# Values estimated by a neural network for known or invented materials

[ML-DFT (r2SCAN)] tetragonal Ba2 Fe4 Ge1 P3 [No. 99]: Fermi-level spin polarization magnitude = 0.5 %
[ML-r2SCAN+rVV10 with HSE06 band edges] MgF2 (100)/GaS (0001): conduction band discontinuity ΔEc (positive if higher in MgF2) = 1.98 eV